Calculated results with some random noise added

We ran approximate r²SCAN on iron interstitial migration in bixbyite yttrium oxide [Ia-3] (triply positive, unpaired electrons: 5) and found that its 3D migration barrier is 1.68 eV.